Approximate values from a learned model for possibly hypothetical materials:

We ran ML-r²SCAN on CeLiSi2 (Pnma) and found that its ΔHf is -0.60 eV atom⁻¹.
When the LaIr5–6H-SiC(0001) interface is calculated with ML-r²SCAN with HSE06 band edges (remark: this method failed a lab check), the Schottky barrier height for electrons is 1.11 eV.
When BiHgBaK (F-43m) is calculated with ML-r²SCAN+rVV10, the electron band mass is 0.218 m_e.
We ran ML-r²SCAN+rVV10 on the RuO2(110)/1L BiOI contact and found that its unrelaxed work of separation W_sep is 0.39 J/m^2.
We ran ML-r²SCAN on a learned potential's paths on Ta migration by the interstitial mechanism in TaMn8Ga3 (Immm) (path: the easiest) and found that its migration energy is 0.72 eV.
We ran ML-r²SCAN on the (001) ZnAg2SiTe4 surface (I-42m) and found that its surface energy per unit area is 0.30 J/m^2.
We ran ML-r²SCAN on Re2Nb3Gd4C5 (Pca2_1) and found that its bulk modulus B0 is 151 GPa.
We ran ML-r²SCAN and r²SCAN+rVV10 on HgAl2Te4 (I-4) and found that its static dielectric constant is 11.8.
We ran ML-r²SCAN+rVV10 with HSE06 band edges on a tetragonal CrO2(100)/orthorhombic CaZrO3(010) stack (remark: this method failed a lab check) and found that its Schottky barrier height for electrons is 3.76 eV.
When CdAg2SiTe4 (P-1) is calculated with ML-r²SCANh, the ε∞ is 8.1.
When InSr2NaK2As2Te2 (Ibam) is calculated with ML-r²SCAN, the estimated bandgap energy is 1.60 eV.
When a Si0.1875Ge0.8125/Si0.59375Ge0.40625 heterostructure, coherently strained to (001)-oriented Si is calculated with ML-HSE06 + SOC (remark: this method failed a lab check), the valence band step from the second layer to the first layer is 0.43 eV.